{"compound": "AcHClBr", "space_group": "R3m, no. 160", "method": "ML-r2SCAN+rVV10 shifted to the HSE06 gap", "V-number": 32.4}
{"compound": "SnGa2O2S2", "space_group": "Cccm, no. 66", "method": "ML-r2SCAN+rVV10 shifted to the HSE06 gap", "V-number": 12.3}